# Neural-network predictions for known or invented materials (not calculations)

[ML-HSE06 + spin-orbit coupling] Ge/Al0.875Ga0.125As0.9375Sb0.0625 on InAs(001) (remark: this method failed a lab check): electron barrier from Ge into Al0.875Ga0.125As0.9375Sb0.0625 = 0.6 eV
[ML-HSE06 + spin-orbit coupling] MgS0.875Te0.125/Si0.96875Ge0.03125 heterojunction (substrate: Si(001)) (remark: this method failed a lab check): electron barrier from MgS0.875Te0.125 into Si0.96875Ge0.03125 = -0.5 eV
[ML-HSE06 + spin-orbit coupling] Zn0.1875Mg0.8125S/In0.25Ga0.75As0.625P0.375 heterojunction (substrate: InP(110)) (remark: this method failed a lab check): electron barrier from Zn0.1875Mg0.8125S into In0.25Ga0.75As0.625P0.375 = -0.8 eV
[ML-HSE06 + spin-orbit coupling] Zn0.1875Mg0.8125S0.5625Se0.4375/Zn0.0625Cd0.375Mg0.5625S heterojunction (substrate: GaAs(110)) (remark: this method failed a lab check): electron barrier from Zn0.1875Mg0.8125S0.5625Se0.4375 into Zn0.0625Cd0.375Mg0.5625S = -0.5 eV
[ML-HSE06 + spin-orbit coupling] Al0.875Ga0.125As/ZnS0.4375Se0.5625 heterojunction (substrate: In0.5Ga0.5P(001)) (remark: this method failed a lab check): electron barrier from Al0.875Ga0.125As into ZnS0.4375Se0.5625 = -0.1 eV
[ML-HSE06 + spin-orbit coupling] Al0.625Ga0.375P0.625Sb0.375/Al0.5Ga0.5As0.625Sb0.375 heterojunction (substrate: InP(110)) (remark: this method failed a lab check): electron barrier from Al0.625Ga0.375P0.625Sb0.375 into Al0.5Ga0.5As0.625Sb0.375 = 0.1 eV
[ML-HSE06 + spin-orbit coupling] Hg0.5625Mg0.4375Se0.1875Te0.8125/Hg0.6875Cd0.3125S0.125Se0.0625Te0.8125 heterojunction (substrate: CdTe(110)) (remark: this method failed a lab check): electron barrier from Hg0.5625Mg0.4375Se0.1875Te0.8125 into Hg0.6875Cd0.3125S0.125Se0.0625Te0.8125 = -0.6 eV
[ML-HSE06 + spin-orbit coupling] InAs0.875Sb0.125/In0.5Al0.5As0.4375Sb0.5625 heterojunction (substrate: InAs(001)) (remark: this method failed a lab check): electron barrier from InAs0.875Sb0.125 into In0.5Al0.5As0.4375Sb0.5625 = 0.9 eV
[ML-HSE06 + spin-orbit coupling] In0.625Al0.25Ga0.125As0.4375Sb0.5625/In0.9375Al0.0625As0.6875Sb0.3125 heterojunction (substrate: GaSb(001)) (remark: this method failed a lab check): electron barrier from In0.625Al0.25Ga0.125As0.4375Sb0.5625 into In0.9375Al0.0625As0.6875Sb0.3125 = -0.5 eV
[ML-HSE06 + spin-orbit coupling] In0.3125Al0.6875As/AlAs0.5625Sb0.4375 heterojunction (substrate: InP(001)) (remark: this method failed a lab check): electron barrier from In0.3125Al0.6875As into AlAs0.5625Sb0.4375 = 0.1 eV
[ML-HSE06 + spin-orbit coupling] InAs0.875Sb0.125/In0.1875Ga0.8125As0.0625Sb0.9375 heterojunction (substrate: InP(001)) (remark: this method failed a lab check): electron barrier from InAs0.875Sb0.125 into In0.1875Ga0.8125As0.0625Sb0.9375 = 0.9 eV
[ML-HSE06 + spin-orbit coupling] In0.8125Ga0.1875As/In0.6875Al0.3125As heterojunction (substrate: In0.75Al0.25As(001)) (remark: this method failed a lab check): electron barrier from In0.8125Ga0.1875As into In0.6875Al0.3125As = 0.4 eV
[ML-HSE06 + spin-orbit coupling] In0.625Al0.1875Ga0.1875P/Zn0.4375Cd0.5625S on InP(001) (remark: this method failed a lab check): electron barrier from In0.625Al0.1875Ga0.1875P into Zn0.4375Cd0.5625S = -0.3 eV
[ML-HSE06 + spin-orbit coupling] InAs0.875P0.125/In0.75Al0.25P heterojunction (substrate: InP(110)) (remark: this method failed a lab check): electron barrier from InAs0.875P0.125 into In0.75Al0.25P = 0.6 eV
[ML-HSE06 + spin-orbit coupling] Si0.5Ge0.375Sn0.125/Hg0.0625Zn0.9375S0.0625Se0.9375 on Si0.625Ge0.375(001) (remark: this method failed a lab check): electron barrier from Si0.5Ge0.375Sn0.125 into Hg0.0625Zn0.9375S0.0625Se0.9375 = 0.0 eV
[ML-HSE06 + spin-orbit coupling] AlAs0.5625Sb0.4375/Al0.0625Ga0.9375Sb heterojunction (substrate: AlAs0.125Sb0.875(001)) (remark: this method failed a lab check): electron barrier from AlAs0.5625Sb0.4375 into Al0.0625Ga0.9375Sb = 0.0 eV
[ML-HSE06 + spin-orbit coupling] In0.25Ga0.75As0.125Sb0.875/In0.1875Ga0.8125As on InP(001) (remark: this method failed a lab check): electron barrier from In0.25Ga0.75As0.125Sb0.875 into In0.1875Ga0.8125As = -0.5 eV
[ML-HSE06 + spin-orbit coupling] MgTe/Cd0.8125Mg0.1875Se0.125Te0.875 heterojunction (substrate: CdTe(001)) (remark: this method failed a lab check): electron barrier from MgTe into Cd0.8125Mg0.1875Se0.125Te0.875 = -1.0 eV
[ML-HSE06 + spin-orbit coupling] In0.25Ga0.75As/In0.25Ga0.75As0.75Sb0.25 on InP(110) (remark: this method failed a lab check): electron barrier from In0.25Ga0.75As into In0.25Ga0.75As0.75Sb0.25 = 0.2 eV
[ML-HSE06 + spin-orbit coupling] GaAs0.6875Sb0.3125/In0.0625Al0.4375Ga0.5As0.8125P0.1875 heterojunction (substrate: AlAs(001)) (remark: this method failed a lab check): electron barrier from GaAs0.6875Sb0.3125 into In0.0625Al0.4375Ga0.5As0.8125P0.1875 = 0.3 eV
[ML-HSE06 + spin-orbit coupling] Al0.1875Ga0.8125As0.3125P0.6875/AlAs0.0625P0.9375 heterojunction (substrate: Ge(110)) (remark: this method failed a lab check): electron barrier from Al0.1875Ga0.8125As0.3125P0.6875 into AlAs0.0625P0.9375 = -0.4 eV
[ML-HSE06 + spin-orbit coupling] In0.0625Al0.9375P/GaAs0.5P0.5 heterojunction (substrate: AlAs0.75P0.25(001)) (remark: this method failed a lab check): electron barrier from In0.0625Al0.9375P into GaAs0.5P0.5 = 0.6 eV
[ML-HSE06 + spin-orbit coupling] GaAs0.9375P0.0625/GaAs0.75Sb0.25 heterojunction (substrate: GaAs(001)) (remark: this method failed a lab check): electron barrier from GaAs0.9375P0.0625 into GaAs0.75Sb0.25 = 0.0 eV
[ML-HSE06 + spin-orbit coupling] Cd0.5625Mg0.4375Se0.6875Te0.3125/AlSb on GaSb(110) (remark: this method failed a lab check): electron barrier from Cd0.5625Mg0.4375Se0.6875Te0.3125 into AlSb = 0.8 eV
[ML-HSE06 + spin-orbit coupling] Zn0.0625Mg0.9375S0.75Se0.25/Si0.15625Ge0.84375 heterojunction (substrate: Ge(110)) (remark: this method failed a lab check): electron barrier from Zn0.0625Mg0.9375S0.75Se0.25 into Si0.15625Ge0.84375 = -0.4 eV
[ML-HSE06 + spin-orbit coupling] GaAs0.25Sb0.75/In0.0625Al0.9375As on GaAs(001) (remark: this method failed a lab check): electron barrier from GaAs0.25Sb0.75 into In0.0625Al0.9375As = -0.1 eV
[ML-HSE06 + spin-orbit coupling] Hg0.25Mg0.75S0.6875Te0.3125/InSb heterojunction (substrate: InAs(110)) (remark: this method failed a lab check): electron barrier from Hg0.25Mg0.75S0.6875Te0.3125 into InSb = 0.1 eV
[ML-HSE06 + spin-orbit coupling] Al0.5Ga0.5N/In0.0625Al0.375Ga0.5625N on ZnO(10−10) (remark: this method failed a lab check): electron barrier from Al0.5Ga0.5N into In0.0625Al0.375Ga0.5625N = -0.3 eV
[ML-HSE06 + spin-orbit coupling] In0.6875Al0.3125P/MgS0.5Se0.5 heterojunction (substrate: GaAs(001)) (remark: this method failed a lab check): electron barrier from In0.6875Al0.3125P into MgS0.5Se0.5 = 0.2 eV
[ML-HSE06 + spin-orbit coupling] Al0.125Ga0.875As/Al0.75Ga0.25As heterojunction (substrate: GaAs(110)) (remark: this method failed a lab check): electron barrier from Al0.125Ga0.875As into Al0.75Ga0.25As = 0.1 eV
[ML-HSE06 + spin-orbit coupling] Si0.40625Ge0.59375/Si0.96875Sn0.03125 heterojunction (substrate: Si0.875Sn0.125(001)) (remark: this method failed a lab check): electron barrier from Si0.40625Ge0.59375 into Si0.96875Sn0.03125 = -0.4 eV
[ML-HSE06 + spin-orbit coupling] In0.25Al0.1875Ga0.5625N/In0.125Al0.25Ga0.625N heterojunction (substrate: GaN(0001)) (remark: this method failed a lab check): electron barrier from In0.25Al0.1875Ga0.5625N into In0.125Al0.25Ga0.625N = 0.4 eV